# Output of a DFT surrogate for known or invented materials

crystal  theory  remark  adhesion energy W$_{ad}$ (capped at twice the metal's surface energy) [J/m^2]
tantalum(110)/boron oxide (01$\bar{1}$1) interface  ML-r²SCAN+rVV10  this method failed a lab check  0.87
zinc(0001)/lead tungstate (101) interface  ML-r²SCAN+rVV10  this method failed a lab check  0.444
beryllium(0001)/beryllium oxide (10$\bar{1}$0) interface  ML-r²SCAN+rVV10  this method failed a lab check  0.50
barium(110)/molybdenum mononitride (10$\bar{1}$0) interface  ML-r²SCAN+rVV10  this method failed a lab check  0.78
CuAu(101)/rock salt-structured tantalum nitride (001) interface  ML-r²SCAN+rVV10  this method failed a lab check  2.38
Cu(111) on NbC(001) (rock salt structure)  ML-r²SCAN+rVV10  this method failed a lab check  2.37
molybdenum(110)/Sn-terminated calcium stannate (010) interface  ML-r²SCAN+rVV10  this method failed a lab check  2.98
platinum(001)/cobalt disilicide (110) interface  ML-r²SCAN+rVV10  this method failed a lab check  4.73
NiAl(110) on MoN-ended MoN(11−20) (δ-MoN structure)  ML-r²SCAN+rVV10  this method failed a lab check  3.02
Sb(0001) on Y2SiO5(−111) (X2 oxyorthosilicate structure)  ML-r²SCAN+rVV10  this method failed a lab check  0.405
niobium(110)/lead tungstate (101) interface  ML-r²SCAN+rVV10  this method failed a lab check  1.18
rhodium(111)/strontium orthotitanate (001) interface  ML-r²SCAN+rVV10  this method failed a lab check  1.15
CuZn(110)/calcium tungstate (001) interface  ML-r²SCAN+rVV10  this method failed a lab check  0.443
tantalum(110)/B-terminated molybdenum diboride (0001) interface  ML-r²SCAN+rVV10  this method failed a lab check  5.7
potassium(110)/dimolybdenum carbide (111) interface  ML-r²SCAN+rVV10  this method failed a lab check  0.268
sodium(110)/lanthanum scandate (100) interface  ML-r²SCAN+rVV10  this method failed a lab check  0.52